Output of a DFT surrogate for materials that may not exist (not first-principles results):

[ML-r2SCAN+rVV10] Mg3Sb2(0001) [P-3m1] on KDyS2(10-14) [R-3m] (remark: this method failed a lab check): work of separation W_sep = 0.74 J m⁻²